Values estimated by a neural network for materials that may not exist (not calculations):

When Cs1 H1 Mg2 O12 Sb3 V1 (space group P$\bar{1}$) is calculated with ML-HSE, the predicted band gap is 4.34 eV.

When At2 Cd1 (space group P4$_{2}$/mnm) is calculated with ML-HSE, the predicted band gap is 1.81 eV.

When C2 In3 N1 Y12 (space group P2/m) is calculated with ML-HSE, the predicted band gap is 0.00 eV.

When Au3 P6 Si3 Sn2 (space group P2$_{1}$) is calculated with ML-HSE, the predicted band gap is 0.42 eV.

When Na2Li8O5 (space group C2/m) is calculated with ML-HSE, the predicted band gap is 5.57 eV.

We ran ML-HSE on Bi3 Ca4 F17 (space group P1) and found that its predicted band gap is 6.46 eV.

We ran ML-HSE on Ir2HgB2 (space group Pnma) and found that its predicted band gap is 0.00 eV.

We ran ML-HSE on Ga9 Ni5 S7 Sc7 Te4 (space group P3m1) and found that its predicted band gap is 0.00 eV.

We ran ML-HSE on At2 O6 Pa1 (space group Immm) and found that its predicted band gap is 0.00 eV.

When H1 Nb1 (space group Fm$\bar{3}$m) is calculated with ML-HSE, the predicted band gap is 0.00 eV.

When La7H11NO4S (space group P-1) is calculated with ML-HSE, the predicted band gap is 2.90 eV.

We ran ML-HSE on Ba2 Nb1 Te6 Y1 (space group R$\bar{3}$) and found that its predicted band gap is 0.29 eV.